rhombohedral Y$_4$Hf$_7$Al$_2$Ir$_5$Ru (R3m, rhombohedral)
functional: ML-r²SCAN
heat of formation: -0.79 eV per atom

BaHgSe2 (Pmc21), Eu on Hg's site, in the growth that favours it most
functional: ML-r²SCAN+rVV10 with HSE06 band edges
remark: further charges may be stable
formation energy with the Fermi level at midgap: 0.85 eV

amorphous SiKBaBO$_x$ (Si:K:Ba:B = 55:30:12:3)
functional: ML-r²SCAN
remark: a learned potential made the glass
static dielectric constant: 6.91

triclinic SrMg$_2$TiGaSe$_7$ (P$\bar{1}$, triclinic)
functional: ML-r²SCAN+rVV10
average electron effective mass: 1.84 mₑ

monoclinic KS$_2$O$_3$ (Cc, monoclinic), O-site F
functional: ML-HSE06
remark: further charges may be stable
trap level E$_t$ − E$_v$ (0/1+): 2.19 eV

ErAsSe (Pnma), (210) surface
functional: ML-GGA-PBEsol
WF: 4.27 eV

tetragonal BaPdSnSe$_4$ (I4/mcm, tetragonal), (100) slab
functional: ML-r²SCAN
ionization potential (IP): 5.70 eV

amorphous N0.8Tb0.2O1.5 on GaSb
functional: ML-r²SCAN with hybrid band edges
remark: a learned potential made the glass; this method failed a lab check; 4f levels left out
conduction band offset (CBO, barrier for electrons): 2.09 eV

ZrRu$_2$ deposited on germanium(111)
functional: ML-r²SCAN
energy per unit interface area: 0.20 J/m2

amorphous Ge–As–Se (22 at.% Ge, 19 at.% As and 59 at.% Se)
functional: ML-r²SCAN+D3
remark: a learned potential made the glass
energy of formation (E$_{form}$): -0.11 eV per atom

In0.25Ga0.75As0.125Sb0.875/In0.125Al0.25Ga0.625As0.125Sb0.875 on InP(001)
functional: ML-HSE06 with spin–orbit coupling
remark: this method failed a lab check
hole barrier from the first layer into the second layer: 0.16 eV

Ti2V4C5 (P2/m), (100) surface
functional: ML-GGA-PBEsol
WF: 4.43 eV

MoAs2Se6 (P21)
functional: ML-r²SCAN
predicted band gap: 0.75 eV

tetragonal MoSn$_2$ (I4/mmm, tetragonal), (110) slab
functional: ML-RPBE
E$_{ads}$(H) from RPBE: -0.22 eV

triclinic Hg$_2$P$_2$O$_7$·2H$_2$O (P$\bar{1}$, triclinic), Hg-site Er
functional: ML-r²SCAN with HSE06 band edges
remark: further charges may be stable; 4f levels left out
trap level E$_t$ − E$_v$ (0/1+): 3.25 eV

orthorhombic Ir$_3$Al$_2$ (Cmcm, orthorhombic)
functional: ML-r²SCAN
G: 120 GPa